Estimates for ideal, clean interfaces

estimated r2SCAN+rVV10 predicts that BaSrTi2O6(110) [perovskite (100)] with a Sr2TiO4(001) overlayer has a W_sep of 3.01 J m-2.